Surrogate-model predictions for possibly hypothetical materials (not calculations).

crystal & functional & remark & electron barrier from the first layer into the second [eV] \\
\hline
interface of SrSn0.5Hf0.5O3 with SrZrO3, pseudomorphic on LaAl0.75Sc0.25O3(001) & an ML model of a dielectric-dependent hybrid with spin–orbit coupling & this method failed a lab check & -0.87 \\
interface of LaScO3 with La0.5Al0.5ScO3, pseudomorphic on SrTiO3(001) & an ML model of a dielectric-dependent hybrid with spin–orbit coupling & this method failed a lab check & -0.10 \\
β-Al0.75In0.5Ga0.75O3/β-Al1.5Ga0.5O3 on β-Al0.25Ga1.75O3(010) & an ML model of a dielectric-dependent hybrid with spin–orbit coupling & this method failed a lab check & 1.59 \\
interface of β-Ga1.5Al0.5O3 with β-Al1.25In0.25Ga0.5O3, pseudomorphic on β-Al0.75In0.5Ga0.75O3(001) & an ML model of a dielectric-dependent hybrid with spin–orbit coupling & this method failed a lab check & 0.30 \\
Ba0.5Pb0.5SnO3/PbZr0.25Ti0.75O3 on KTaO3(001) & an ML model of a dielectric-dependent hybrid with spin–orbit coupling & this method failed a lab check & 0.07 \\
β-Al0.25Ga1.75O3/β-Ga2O3 on β-Al2O3(001) & an ML model of a dielectric-dependent hybrid with spin–orbit coupling & this method failed a lab check & -0.22 \\
interface of β-In0.5Al1.5O3 with β-AlGa0.75In0.25O3, pseudomorphic on β-Ga2O3(010) & an ML model of a dielectric-dependent hybrid with spin–orbit coupling & this method failed a lab check & -0.19 \\
interface of SrSn0.5Hf0.5O3 with PbZrO3, pseudomorphic on LaInO3(001) & an ML model of a dielectric-dependent hybrid with spin–orbit coupling & this method failed a lab check & -1.74 \\